Surrogate-model predictions

Within ML-predicted HSE06, C(O) diffusing via V(O) [0] in Sc2O3 (space group Ia-3) (bixbyite) is found to have an activation energy for migration of 2.04 eV. Mn(Zr) diffusing via V(Zr) with charge -3 in monoclinic ZrO2 was studied in ML-estimated HSE06, where its kinetic barrier to long-range diffusion equals 2.78 eV. Within estimated r2SCAN, the +2 state of Co on interstitial sites in LaAlO3 (space group R-3c) (rhombohedral) is found to have an energy barrier for diffusion (excluding formation) of 2.32 eV. The interstitial Mo atom carrying total charge +2 in 4H-SiC was studied in estimated HSE06, where its diffusion barrier equals 3.17 eV. Within ML-estimated HSE06, the +3 state of the F_O-V_O pair in TiO2 (space group I41/amd) (anatase) is found to have an activation energy for migration of 1.31 eV. Interstitially diffusing Sb, q = +1 in Ge (diamond-cubic) was studied in surrogate HSE06, where its long-range migration barrier equals 0.83 eV. Within ML-r2SCAN, Si substituting As and migrating via a As vacancy in the 0 charge state in AlAs (space group F-43m) (zinc-blende) is found to have a rate-limiting migration barrier of 3.05 eV. Mobile interstitial Ta in the +5 charge state in garnet Y3Al5O12 was studied in surrogate r2SCAN, where its migration barrier equals 1.72 eV. Within surrogate r2SCAN, K(i) with charge +1 in Cu2O (space group Pn-3m) (cuprite) is found to have a kinetic barrier to long-range diffusion of 0.24 eV. Within ML-estimated HSE06, S_int^0 in Al2O3 (corundum) is found to have a hopping barrier for long-range diffusion of 1.52 eV. Within ML-predicted r2SCAN, Sb on interstitial sites [-1] in zinc-blende ZnSe is found to have a migration barrier of 0.84 eV. Within ML-r2SCAN, interstitial Mo diffusion in ZnS (space group F-43m) (zinc-blende, charge +2) is found to have a kinetic barrier to long-range diffusion of 1.03 eV. Within ML-HSE06, mobile interstitial Au with charge +3 in bixbyite Y2O3 is found to have a migration barrier of 1.51 eV.